Compound & Functional & Remark & Barrier height Φ$_{Bn}$ [eV] \\
\hline
YIn on Ga2AsSb(001) & ML-r2SCAN with HSE06 band edges & this method failed a lab check & -0.17 \\
IrGa on AlN(0001) & ML-r2SCAN with HSE06 band edges & this method failed a lab check & 2.79 \\